Estimated by a model fitted to DFT

Calculations on an oxygen atom occupying a carbon lattice site paired with a lithium interstitial defect (O(C)–Liᵢ) in 4H-SiC with ML-HSE06 (remark: shallow levels aren't counted) yield a transition level ε(0/-) measured from the VBM of 3.11 eV. With ML-HSE06, we obtain for an arsenic atom occupying a silicon lattice site paired with a copper atom occupying a silicon lattice site (As(Si)–Cu(Si)) in alpha-quartz SiO₂ (P3₂21) (remark: shallow levels aren't counted) a transition level ε(2-/4-) measured from the VBM of 6.54 eV. Calculations on a carbon interstitial defect paired with a lithium interstitial defect (Cᵢ–Liᵢ) in Si with ML-predicted HSE06 (remark: shallow levels aren't counted) yield a transition level ε(0/-) measured from the VBM of 1.05 eV. With ML-estimated HSE06, we obtain for a calcium atom occupying a magnesium lattice site paired with a phosphorus atom occupying an oxygen lattice site (Ca(Mg)–P(O)) in MgO (remark: shallow levels aren't counted) a transition level ε(+/0) measured from the VBM of 2.3 eV. With ML-predicted HSE06, we obtain for a nickel atom occupying an aluminum lattice site paired with an oxygen interstitial (Ni(Al)–Oᵢ) in α-Al₂O₃ (R3̄c) (remark: shallow levels aren't counted) a transition level ε(2+/+) measured from the VBM of 0.44 eV. With estimated HSE06, we obtain for a selenium vacancy defect paired with a chromium interstitial defect (Vac(Se)–Crᵢ) in ZnSe (remark: shallow levels aren't counted) a transition level ε(3+/2+) measured from the VBM of 0.44 eV. With ML-predicted HSE06, we obtain for a tungsten atom occupying a tin lattice site paired with an oxygen vacancy defect (W(Sn)–Vac(O)) in romarchite (SnO) (remark: shallow levels aren't counted) a transition level ε(+/0) measured from the VBM of 0.56 eV. With ML-HSE06, we obtain for Ta on Hf's site next to interstitial Cu in monoclinic HfO2 (P21/c) (remark: shallow levels aren't counted) a transition level ε(+/0) measured from the VBM of 4.68 eV. Calculations on a copper atom occupying a zinc lattice site paired with a titanium atom occupying a zinc lattice site (Cu(Zn)–Ti(Zn)) in sphalerite (ZnS) with estimated HSE06 (remark: shallow levels aren't counted) yield a transition level ε(2+/+) measured from the VBM of 0.09 eV. Calculations on a beryllium interstitial defect paired with an oxygen interstitial (Beᵢ–Oᵢ) in tetragonal SrTiO₃ (I4/mcm) with estimated HSE06 (remark: shallow levels aren't counted) yield a transition level ε(2+/0) measured from the VBM of 2.09 eV. With estimated HSE06, we obtain for a zinc atom occupying a hafnium lattice site paired with a cobalt interstitial defect (Zn(Hf)–Coᵢ) in HfZrO₄ (Pc) (ordered alloy phase) (remark: shallow levels aren't counted) a transition level ε(-/2-) measured from the VBM of 4.51 eV. With ML-predicted HSE06, we obtain for a nitrogen-on-boron antisite defect paired with a lithium interstitial defect (N(B)–Liᵢ) in hexagonal BN (remark: shallow levels aren't counted) a transition level ε(-/2-) measured from the VBM of 5.51 eV. With surrogate HSE06, we obtain for a scandium atom occupying a zirconium lattice site paired with a zirconium-on-oxygen antisite defect (Sc(Zr)–Zr(O)) in monoclinic ZrO₂ (P2₁/c) (remark: shallow levels aren't counted) a transition level ε(3+/+) measured from the VBM of 3.3 eV. Calculations on a rhenium atom occupying an indium lattice site paired with a titanium atom occupying a zinc lattice site (Re(In)–Ti(Zn)) in InGaZnO₄ (P2/m) (ordered alloy phase) with surrogate HSE06 (remark: shallow levels aren't counted) yield a transition level ε(6+/5+) measured from the VBM of 0.89 eV. Calculations on C on O's site next to Ge on Y's site in cubic Y2O3 (Ia-3) with ML-estimated HSE06 (remark: shallow levels aren't counted) yield a transition level ε(5+/3+) measured from the VBM of 2.18 eV. With ML-predicted HSE06, we obtain for Ga on Sc's site next to Sb on Sc's site in cubic Sc2O3 (Ia-3) (remark: shallow levels aren't counted) a transition level ε(0/2-) measured from the VBM of 5.02 eV.